K2Pt8Ge (space group Amm2) | ML-r2SCAN | interband ε2 (5 eV): 4.5
NiMnCl4 (space group P2/m) | ML-r²SCAN+U+rVV10 shifted to the HSE06 gap | onset of direct absorption at 10 per μm: 4.9 eV
BaPdCu3 (space group Cmcm) | ML-r2SCAN | permittivity at 633 nm (ε2): 14
Zr19Si3Te13As10 (space group I4/mcm) | ML-r2SCAN | states at Fermi level with spin-orbit coupling: 0.32 per eV per atom
Sr4Hf4O11 (space group Pm), T = 300 K | ML-r2SCAN | lattice thermal diffusivity: 1.1 mm²/s
Sr2ZnSe3 (space group Pnma) | ML-PBEsol | predicted least direct gap: 1.9 eV
LiPrTe2 (10-11) (space group R-3m) | ML-r²SCAN+rVV10 (remark: 4f levels left out) | predicted gap at face: 1.1 eV
ordered HoAl0.25Ga0.75O3 (space group Pnma), T = 300 K | ML-r2SCAN | frequency below which heat is carried (50%): 54 cm-1
barium hexafluorogermanate (space group Fm-3m) | ML-r2SCAN | predicted gap slope with log volume: -4.5 eV
S18H12FSeO3 (space group Pmmn) | ML-r²SCAN+rVV10 | density: 2.0 g/cm³
AgGaTeS (space group I212121) | ML-HSE06 | reflectance below the gap: 0.21
MgNb14Bi (space group P4/mmm) | ML-r2SCAN | reflectance (450 nm): 53 %